# Estimates from a network trained on simulations (not simulated directly)

When Fm-3m YH2(110) on P-4m2 CdZnTe2(100) [zincblende (110)] is calculated with ML-r2SCAN+rVV10 with HSE06 band edges (remark: this method failed a lab check), the electron Schottky barrier is 0.3 eV.